ML estimates for known or invented materials.

ML-r2SCAN+rVV10 gives Ni(001) on B-ended MgB2(0001) (aluminium diboride structure) (remark: this method failed a lab check) an interfacial work of separation of 5.6 J/m2.

ML-r2SCAN+rVV10 gives Sb(0001) on MgF2(101) (rutile structure) (remark: this method failed a lab check) an interfacial work of separation of 0.2 J/m2.

ML-r2SCAN+rVV10 gives X1 oxyorthosilicate-structured La2SiO5(−101) with a Pb(111) overlayer (remark: this method failed a lab check) an interfacial work of separation of 0.5 J/m2.

ML-r2SCAN+rVV10 predicts that Co2Si-structured Ni2Si(100) with a Fe(110) overlayer (remark: this method failed a lab check) has an interfacial work of separation of 4.1 J/m2.

ML-r2SCAN+rVV10 gives lithium metasilicate-structured Li2SiO3(100) with a Sb(0001) overlayer (remark: this method failed a lab check) an interfacial work of separation of 0.2 J/m2.

ML-r2SCAN+rVV10 predicts that TiAl-terminated antiperovskite-structured Ti3AlN(001) with a Sn(100) overlayer (remark: this method failed a lab check) has an interfacial work of separation of 2.1 J/m2.

ML-r2SCAN+rVV10 gives rhombohedral perovskite-structured LaAlO3(11−20) with a CoAl(110) overlayer (remark: this method failed a lab check) an interfacial work of separation of 1.4 J/m2.

ML-r2SCAN+rVV10 predicts that TiAl(101) on TiC(110) (rock salt structure) (remark: this method failed a lab check) has an interfacial work of separation of 4.8 J/m2.

ML-r2SCAN+rVV10 gives Os(0001) on LaScO3(100) (orthorhombic perovskite structure) (remark: this method failed a lab check) an interfacial work of separation of 1.7 J/m2.

ML-r2SCAN+rVV10 predicts that Pt(001) on TaSi2(11−21) (C40 structure) (remark: this method failed a lab check) has an interfacial work of separation of 5.1 J/m2.

ML-r2SCAN+rVV10 predicts that TiSi-terminated Mn5Si3-structured Ti5Si3(10−11) with a Co(0001) overlayer (remark: this method failed a lab check) has an interfacial work of separation of 3.8 J/m2.

ML-r2SCAN+rVV10 gives orthorhombic perovskite-structured SrHfO3(001) with an Al(111) overlayer (remark: this method failed a lab check) an interfacial work of separation of 1.3 J/m2.

ML-r2SCAN+rVV10 predicts that N-terminated δ-MoN-structured MoN(11−20) with an Au(111) overlayer (remark: this method failed a lab check) has an interfacial work of separation of 0.9 J/m2.

ML-r2SCAN+rVV10 predicts that CuAl2-structured W2B(101) with a Re(0001) overlayer (remark: this method failed a lab check) has an interfacial work of separation of 5.5 J/m2.

ML-r2SCAN+rVV10 gives lithium niobate-structured LiTaO3(10−10) with a Ni(001) overlayer (remark: this method failed a lab check) an interfacial work of separation of 1.5 J/m2.

ML-r2SCAN+rVV10 gives Ni(001) on Mg-ended MgB2(0001) (aluminium diboride structure) (remark: this method failed a lab check) an interfacial work of separation of 3.7 J/m2.

ML-r2SCAN+rVV10 gives B-terminated CuAl2-structured Mo2B(001) with a Sn(100) overlayer (remark: this method failed a lab check) an interfacial work of separation of 1.9 J/m2.

ML-r2SCAN+rVV10 gives CuPd(110) on V-ended V2AlC(0001) (211 MAX structure) (remark: this method failed a lab check) an interfacial work of separation of 4.9 J/m2.

ML-r2SCAN+rVV10 gives Al-terminated 312 MAX-structured Ti3AlC2(0001) with a Pb(001) overlayer (remark: this method failed a lab check) an interfacial work of separation of 1.2 J/m2.

ML-r2SCAN+rVV10 predicts that anti-anatase-structured Mo2N(101) with a Rh(111) overlayer (remark: this method failed a lab check) has an interfacial work of separation of 4.0 J/m2.

ML-r2SCAN+rVV10 gives Al3Sc(111) on LaScO3(001) (orthorhombic perovskite structure) (remark: this method failed a lab check) an interfacial work of separation of 1.4 J/m2.

ML-r2SCAN+rVV10 gives FeB-structured TiB(101) with a Zr(0001) overlayer (remark: this method failed a lab check) an interfacial work of separation of 4.3 J/m2.

ML-r2SCAN+rVV10 gives rutile-structured MgF2(101) with a Pd(001) overlayer (remark: this method failed a lab check) an interfacial work of separation of 0.6 J/m2.

ML-r2SCAN+rVV10 gives rutile-structured MgF2(110) with a Pb(001) overlayer (remark: this method failed a lab check) an interfacial work of separation of 0.3 J/m2.